Surrogate-model predictions

According to ML-predicted HSE06, C on O's site next to interstitial C in alpha-quartz SiO2 in P3221 has a binding energy for all-neutral constituents of 4.28 eV.
At the ML-HSE06 level, the S_O-Zr_O pair in monoclinic ZrO2 in P21/c shows a binding energy of the 0 complex of 0.95 eV.
At the ML-HSE06 level, a nearest-neighbor pair of oxygen on the zinc site and substitutional niobium on the zinc sublattice in zincite (ZnO) shows a fixed-charge binding energy for Nb_Zn(+3) + O_Zn(0) → Nb_Zn–O_Zn(+3) of 1.05 eV.
According to ML-HSE06, a complex of a cobalt atom at an interstitial site and a Fe_i interstitial in monoclinic HfO2 in P21/c has a binding energy (positive if they attract) (Fermi level at the host's own trapped hole's level) of -2.97 eV.
At the ML-HSE06 level, mobile interstitial Ta, q = +3 in HfSiO4 (zircon-type) shows an activation energy for migration of 0.67 eV.
According to ML-estimated HSE06, the C_Ti-N_i complex in anatase TiO2 in I41/amd has a binding energy (positive if they attract) (C_Ti(0) + N_i(-1) → C_Ti–N_i(-1)) of 1.41 eV.
According to ML-predicted HSE06, the As_La-F_O pair in hexagonal La2O3 (remark: shallow levels aren't counted) has a +1/-1 level relative to the VBM of 3.63 eV.
At the ML-predicted HSE06 level, the O-on-C substitution immediately neighbouring Mg on the C sublattice in 4H-SiC in P63mc (remark: shallow levels aren't counted) shows a thermodynamic charge transition level (+2/+1) from the valence band of 0.79 eV.
According to surrogate HSE06, the Sn_Ga-Ti_Ga complex in zinc-blende GaAs has an energy gain upon Sn_Ga(+1) + Ti_Ga(+1) → Sn_Ga–Ti_Ga(+2) of -0.26 eV.
At the ML-estimated r2SCAN level, As migration by the vacancy mechanism in C in Fd-3m (diamond-cubic, on C's site, paired with a vacancy of C, charge +1) shows a migration enthalpy of 8.83 eV.
According to estimated HSE06, the 1NN complex of substitutional S on the Si site with Ag substituting for Si in zinc-blende SiGe (an ordered alloy) (remark: shallow levels aren't counted) has a (0/-1) level measured from the valence band maximum of 0.84 eV.
According to ML-HSE06, Ga occupying one Si site and substitutional Cd on the Si site side by side in beta-Si3N4 (remark: shallow levels aren't counted) has a -1/-2 thermodynamic level (from VBM) of 1.44 eV.
According to surrogate r2SCAN, interstitial Cu atoms, q = 0 in LaAlO3 (rhombohedral) has a hopping barrier for long-range diffusion of 1.22 eV.
According to ML-HSE06, F on the S sublattice next to one Si atom in place of a host Mo atom in bulk 2H-MoS2 (remark: shallow levels aren't counted) has a transition level above valence band (0/-1) of 0.34 eV.
According to surrogate HSE06, a vanadium substitutional complexed with an As substitutional in diamond cubic Si (remark: shallow levels aren't counted) has a (+1/0) level relative to the valence band maximum of 0.45 eV.
According to surrogate HSE06, the F_N-Ti_Ga pair in wurtzite GaN has a binding energy (positive if they attract) (between neutral defects) of 0.62 eV.